Surrogate-model predictions (not calculations).

When Be<sub>3</sub>BiP<sub>5</sub>Si<sub>2</sub>Sn [#2] is calculated with ML-r2SCAN, the modulus of rigidity (G) is 54 GPa.
When amorphous N56Hf44 oxide is calculated with ML-r2SCAN+rVV10 (remark: a learned potential made the glass), the formation energy relative to the pure elements is -2.38 eV per atom.